## LuScRh₈B₈ in No. 115
ML-r²SCAN results
g(E_F): 0.277 per eV per atom

## C₄Sr₁₂Br₄FeS₂ in No. 14
ML-r2SCAN+rVV10 results
estimated lowest direct bandgap including spin-orbit interaction: 0.53 eV

## AlPSe₄ in No. 15
ML-r2SCAN+rVV10 shifted to the HSE06 gap results
estimated E_onset − E_g: 0.419 eV

## HfMoB2 in Amm2
ML-r²SCAN results
interband ε_2 at 3 eV: 15.0